Estimated by a model fitted to DFT

compound, theory, remark, ideal work of separation [J/m2]
MgSc2S4(110) covered by LaMg3(110), ML-estimated r2SCAN+rVV10, this method failed a lab check: work of separation, 1.28
NdBO3(101) covered by ScSi(001), ML-estimated r2SCAN+rVV10, this method failed a lab check: work of separation, 1.04
P21/c Co2Al9(001) on P-3m1 SnS2(0001), ML-estimated r2SCAN+rVV10, this method failed a lab check: work of separation, 1.93
Tl(0001)/KBr(110) (rock salt type) interface, ML-estimated r2SCAN+rVV10, this method failed a lab check: a work of adhesion's change between two substrates, 0.3
ε-GaSe(0001) covered by ThIr5(10-10), ML-estimated r2SCAN+rVV10, this method failed a lab check: work of separation, 1.31
Ga2AsP(100) [zincblende (110)] covered by W5Si3(110), ML-estimated r2SCAN+rVV10, this method failed a lab check: work of separation, 2.3
Hf(10-11) covered by TiB(001), ML-estimated r2SCAN+rVV10, -, 5.33
Cd(0001) on WSi-ended W5Si3(110) (W5Si3 structure), ML-estimated r2SCAN+rVV10, "this method has passed no lab check, and failed one on pairs that react", 2.34
YCuS2(001) covered by KHoS2(0001), ML-estimated r2SCAN+rVV10, -, 0.56
K(110)/BaWO4(101) (scheelite type) interface, ML-estimated r2SCAN+rVV10, this method failed a lab check: a work of adhesion's change between two substrates, 0.63
W(110)/CaCO3(10−14) (calcite type) interface, ML-estimated r2SCAN+rVV10, this method failed a lab check: a work of adhesion's change between two substrates, 0.88
Ni3Sn4(20-1) covered by Co2AlSi2(0001), ML-estimated r2SCAN+rVV10, -, 2.71